| Compound | Symmetry | Theory | Cohesive energy [eV/atom] |
|---|---|---|---|
| cubic Zr2TaGa | Fm-3m, #225 | ML-r2SCAN meta-GGA | 5.70 |